Estimates, from a fitted model

Columns: ML-estimated band gap [electron volts]; ML-estimated thermal conductivity [W/(m K)]
ordered Cs0.5K0.5PSe4: 2.29 0.67
K2SnAs2Se6: 1.50 0.76
Cu2.05Mn0.9506Zn0.0294Sn0.99Se4: 1.23 2.23
Hf3LiPN6: 2.89 4.80
K2AgCl3: 4.66 0.97
CuAl0.08Ga0.92Te2: 1.34 4.80
Cu1.85Ag0.15GeSe3: 0.94 1.05
BaTa5V2ClO14: 1.00 2.16